Estimates, from a fitted model

Columns: ML-estimated dielectric constant; ML-estimated modulus of compression [GPa]
GdSr4B3O10 (Cm): 10.8 93
Ba0.84Ca0.16ZrO3: 53 152
In0.99Sr0.01MnO3 (P6_3cm, #185): 14.9 181
Sr0.85Ca0.15LaGaO4: 22.8 130
Ag2MgSiS4: 7.8 62
Cs3CeB7H5S16: 6.6 17.6
CoTeCrO6: 13.1 176
K2O3: 6.5 30.9